Machine-learning estimates, not calculations

Q: What does ML-HSE06 hybrid DFT give for the complex formed by carbon at an interstitial site and a silicon substitutional on indium (C(i)–Si(In)) in bixbyite indium oxide (Ia-3) (remark: shallow levels aren't counted)?
A: The transition level below conduction band (+3/+1) is 0.36 eV.

Task: estimate the ML-estimated HSE06 hybrid DFT result for the complex formed by potassium at an interstitial site and a niobium substitutional on aluminum (K(i)–Nb(Al)) in α-alumina (R-3c) (remark: shallow levels aren't counted).
Answer: transition level below conduction band (+3/+2) 4.75 eV

Task: estimate the surrogate HSE06 hybrid DFT result for the complex formed by oxygen at an interstitial site and a gold substitutional on silicon (O(i)–Au(Si)) in 4H-silicon carbide (remark: shallow levels aren't counted).
Answer: transition level below conduction band (-1/-2) 0.98 eV

Q: What does surrogate HSE06 hybrid DFT give for the complex formed by iron at an interstitial site and a hafnium substitutional on aluminum (Fe(i)–Hf(Al)) in w-aluminum nitride (remark: shallow levels aren't counted)?
A: The transition level below conduction band (+2/+1) is 3.05 eV.